Learned estimates of DFT results for possibly hypothetical materials (not calculations):

compound	symmetry	functional	electron effective mass m* [m0]
ZnTiO3	Pnma	ML-r2SCAN meta-GGA	1.27
HfTaMoO6	No. 163	ML-r2SCAN+U	1.68
CaSr7Cr8O24	No. 3	ML-r2SCAN+U	7.9
Rb3SeCl	No. 221	ML-r2SCAN+rVV10	0.33
PaP2S6	P42/m	ML-r2SCAN+rVV10	7.6
KLi6Tl2Sb3Cl18	No. 148	ML-HSE06 with spin-orbit coupling where it matters	1.58
TlBa2ReO6	No. 12	ML-r2SCAN meta-GGA	1.36
SbInSn2Te5	No. 36	ML-r2SCAN+rVV10	0.28
RbAgCO3	No. 73	ML-r2SCAN meta-GGA	1.17
GaSnO2F	No. 99	ML-r2SCAN meta-GGA	0.45
In3Ga2Au3O12	C2/m	ML-r2SCAN+U	0.68
Sn4TiTe6	No. 9	ML-r2SCAN+rVV10	1.53
B4H19C13N7O7	No. 2	ML-r2SCAN+rVV10	8.8
N9H7FO4	No. 2	ML-r2SCAN+rVV10	14.7
MgPSe2S	No. 12	ML-r2SCAN+rVV10	0.58
Ca2FeAs2	No. 36	ML-r2SCAN meta-GGA	1.33
Hf7Ti(CN2)16	No. 5	ML-r2SCAN meta-GGA	3.3
BaCaMgCl6	No. 163	ML-r2SCAN+rVV10	0.60
C18H12N4	No. 2	ML-r2SCAN meta-GGA	4.5
BaCaVF6	P-31c	ML-r2SCAN+U	0.58
ScPaS4	No. 12	ML-r2SCAN+rVV10	4.3
Mg2NiO4	No. 91	ML-r2SCAN meta-GGA	3.4
C20H28ZnNa2O26	No. 12	ML-r2SCAN+rVV10	5.3
BaRa3Te4O16	P-1	ML-r2SCAN meta-GGA	0.57